formula & symmetry & method & largest phonon band gap [cm^-1] \\
\hline
Ba2SrAlWN13 & No. 2 & ML-r²SCAN & 571 \\